Calculated results with some random noise added

{"formula": "β-Ga2O3", "case": "N_O substitution", "xc": "approximate HSE06", "thermodynamic +4/+2 level above the valence band [eV]": 1.07}
{"formula": "3C-SiC", "sg": "F-43m", "case": "O-on-C substitution and the B_Si substitutional defect side by side", "xc": "approximate HSE06", "E_B (neutral) [eV]": 3.94}
{"formula": "monoclinic HfO2", "case": "Ti on the Hf sublattice and the N interstitial on neighbouring sites", "xc": "approximate HSE06", "remark": "Ti_Hf–N_i can rearrange into a lower defect; N_i can rearrange into a lower defect", "energy lowering upon pairing, Ti_Hf(0) + N_i(+3) → Ti_Hf–N_i(+3) [eV]": 1.15}
{"formula": "quartz (SiO2)", "sg": "P3221", "case": "As on Si's site next to a vacancy of Si", "xc": "approximate HSE06", "remark": "As_Si–v_Si(-1) has rearranged away from the named sites; the host may rearrange around As_Si–v_Si(-1); As_Si–v_Si(-3) may not be converged", "transition level for -1/-3 relative to the VBM [eV]": 4.96}
{"formula": "BeO", "sg": "P63mc", "case": "interstitial La diffusion, wurtzite, charge +3", "xc": "approximate r2SCAN", "migration energy (in all three dimensions) [eV]": 2.71}
{"formula": "germanium", "case": "N_Ge bound to a nearest-neighbour Ge vacancy [-2], unpaired electrons: 1", "xc": "approximate r2SCAN", "remark": "The search reached its limit of time before it had tried every likely hop, so a lower path is likelier than usual; r2SCAN's barrier changed by +0.30 eV from the smaller supercell to the larger, so it may not be converged in the cell's size; At the lowest form or the saddle a carrier is only weakly bound, and spreads over much of the supercell", "migration energy (in all three dimensions) [eV]": 2.31}
{"formula": "HfZrO4", "sg": "Pc", "case": "Al occupying one Zr site directly beside the Ti-on-Hf substitution, an ordered alloy", "xc": "approximate HSE06", "remark": "the host may rearrange around Al_Zr–Ti_Hf(+1); the host may rearrange around Al_Zr–Ti_Hf(+2)", "thermodynamic charge transition level (+2/+1) from the valence band [eV]": 0.93}
{"formula": "wurtzite GaN", "case": "oxygen in place of one nitrogen atom next to phosphorus in place of one nitrogen atom", "xc": "approximate HSE06", "binding energy evaluated at the conduction band's bottom [eV]": -0.2}